Neural-network predictions for materials that may not exist (not calculations).

Within ML-r2SCAN meta-GGA, ScAuLa (space group Imm2, No. 44) is found to have a reflectance (450 nm) of 52.4 %.
Within ML-r2SCAN meta-GGA, CrV6Ti (space group Pm-3, No. 200) is found to have a reflectance (450 nm) of 56.0 %.
Y6GeBi2Te3 (space group C2/m, No. 12) was studied in ML-r²SCAN+rVV10, where its reflectance (450 nm) equals 34.1 %.
BiAg3N3 (space group P21/m, No. 11) was studied in ML-r2SCAN meta-GGA, where its reflectance (450 nm) equals 34.5 %.
Within ML-r2SCAN meta-GGA, Ru8Pd18Ir10Sn3Ni20 (space group Immm, No. 71) is found to have a reflectance (450 nm) of 66.2 %.
GaIn2Y5 (space group Pbam, No. 55) was studied in ML-r2SCAN meta-GGA, where its reflectance (450 nm) equals 44.5 %.
Within ML-r2SCAN meta-GGA, Co4InMg3La10 (space group P-6m2, No. 187) is found to have a reflectance (450 nm) of 56.3 %.
Within ML-r²SCAN+rVV10, Cu5SiNi6S9O (space group Cm) is found to have a reflectance (450 nm) of 32.3 %.
InPd3Er2 (space group P-3m1, No. 164) was studied in ML-r2SCAN meta-GGA, where its reflectance (450 nm) equals 29.2 %.
Sr3Sb4O12 (space group Im-3, No. 204) was studied in ML-r2SCAN meta-GGA, where its reflectance (450 nm) equals 8.9 %.
Within ML-r2SCAN meta-GGA, PdY2Sb2 (space group P-4m2, No. 115) is found to have a reflectance (450 nm) of 42.2 %.
Zn6Pt3La2 (space group P-62m, No. 189) was studied in ML-r2SCAN meta-GGA, where its reflectance (450 nm) equals 53.5 %.
AuOsSc2 (space group Fm-3m, No. 225) was studied in ML-r²SCAN+rVV10, where its reflectance (450 nm) equals 39.9 %.
Within ML-r2SCAN meta-GGA, NiDySi (space group P-62m, No. 189) is found to have a reflectance (450 nm) of 45.6 %.
Within ML-r2SCAN meta-GGA, Zn4Au5Pd (space group P3m1, No. 156) is found to have a reflectance (450 nm) of 57.9 %.
Sr2Ge2Si (space group Pmmn, No. 59) was studied in ML-r2SCAN meta-GGA, where its reflectance (450 nm) equals 41.6 %.
Zn2PtTi5 (space group Cc, No. 9) was studied in ML-r2SCAN meta-GGA, where its reflectance (450 nm) equals 50.8 %.
ordered V2Te0.6S0.4C (space group I4/mmm, No. 139) was studied in ML-r2SCAN meta-GGA, where its reflectance (450 nm) equals 43.0 %.
Au5Ge (space group Cmmm, No. 65) was studied in ML-r2SCAN meta-GGA, where its reflectance (450 nm) equals 58.4 %.
In2AuNi (space group Imm2, No. 44) was studied in ML-r2SCAN meta-GGA, where its reflectance (450 nm) equals 57.6 %.
Sr3Pt2Sn2 (space group P63/mmc) was studied in ML-r2SCAN meta-GGA, where its reflectance (450 nm) equals 42.7 %.
Within ML-r2SCAN meta-GGA, Rh6LaSi3Sb (space group P-6m2, No. 187) is found to have a reflectance (450 nm) of 49.6 %.
Within ML-r2SCAN meta-GGA, Mo5W4Sc (space group P4/mmm, No. 123) is found to have a reflectance (450 nm) of 54.8 %.
Within ML-r2SCAN meta-GGA, Ca2Pt8P (space group Amm2) is found to have a reflectance (450 nm) of 57.0 %.
Within ML-r2SCAN meta-GGA, AgSmSi2 (space group Cmcm, No. 63) is found to have a reflectance (450 nm) of 49.5 %.
Within ML-r2SCAN meta-GGA, La4GeTeSe2 (space group P2/m, No. 10) is found to have a reflectance (450 nm) of 26.0 %.
Within ML-r2SCAN meta-GGA, CuPd6Cd (space group C2/m) is found to have a reflectance (450 nm) of 57.8 %.
Pt6Bi9Ta2Ca6Ba6 (space group Fmmm, No. 69) was studied in ML-r2SCAN meta-GGA, where its reflectance (450 nm) equals 41.5 %.
Within ML-r2SCAN meta-GGA, CaRh6Sn4 (space group P-6m2) is found to have a reflectance (450 nm) of 49.5 %.
AgPt3Ba6 (space group P21/m, No. 11) was studied in ML-r2SCAN meta-GGA, where its reflectance (450 nm) equals 27.2 %.
Within ML-r2SCAN meta-GGA, Ni2Ge (space group P-1, No. 2) is found to have a reflectance (450 nm) of 45.6 %.
Bi2RhCa (space group P4/nmm, No. 129) was studied in ML-r²SCAN+rVV10, where its reflectance (450 nm) equals 47.7 %.